Estimates from a network trained on simulations (not simulated directly):

formula & functional & remark & predicted optical band gap E$_{g}$ from the Tauc plot [eV] \\
\hline
non-crystalline Zn$_{0.55}$B$_{0.45}$O$_{x}$N$_{y}$ (N/(N+O) = 0.5) & ML-r²SCAN with HSE06's shift & a learned potential made the glass; this method failed a lab check & 3.29 \\
non-crystalline Hf$_{0.81}$Zr$_{0.14}$Al$_{0.05}$O$_{1.975}$ & ML-r²SCAN with HSE06's shift & a learned potential made the glass; this method failed a lab check & 5.37 \\
amorphous Nb96P4 oxide & ML-r²SCAN with HSE06's shift & a learned potential made the glass; this method failed a lab check & 4.14 \\
non-crystalline Y$_{0.52}$Sn$_{0.48}$O$_{x}$N$_{y}$ (N/(N+O) = 0.4) & ML-r²SCAN with HSE06's shift & a learned potential made the glass; this method failed a lab check & 2.62 \\
non-crystalline Ge$_{31}$S$_{6}$Sn$_{21}$Te$_{42}$ & ML-r²SCAN with HSE06's shift & a learned potential made the glass; this method failed a lab check & 0.40 \\
non-crystalline Al$_{0.73}$Ga$_{0.27}$O$_{1.5}$ & ML-r²SCAN with HSE06's shift & a learned potential made the glass; this method failed a lab check & 4.52 \\
amorphous B55Si45 oxynitride with 29% N & ML-r²SCAN with HSE06's shift & a learned potential made the glass; this method failed a lab check & 5.40 \\
non-crystalline Al$_{0.56}$B$_{0.29}$Si$_{0.15}$O$_{x}$N$_{y}$ (N/(N+O) = 0.16) & ML-r²SCAN with HSE06's shift & a learned potential made the glass; this method failed a lab check & 5.73 \\
amorphous Hf52Ti42Co6 oxide & ML-r²SCAN with HSE06's shift & a learned potential made the glass; this method failed a lab check & 4.18 \\
non-crystalline Al$_{2}$O$_{3}$-Y$_{2}$O$_{3}$-SiO$_{2}$ (33.3 mol% Al$_{2}$O$_{3}$ and 29.3 mol% Y$_{2}$O$_{3}$, balance SiO$_{2}$) & ML-r²SCAN with HSE06's shift & a learned potential made the glass; this method failed a lab check & 6.08 \\
amorphous La35Al30Lu22Hf13 oxide & ML-r²SCAN with HSE06's shift & a learned potential made the glass; this method failed a lab check & 5.53 \\
non-crystalline Si$_{0.77}$Al$_{0.12}$Ge$_{0.11}$O$_{1.94}$ & ML-r²SCAN with HSE06's shift & a learned potential made the glass; this method failed a lab check & 6.09 \\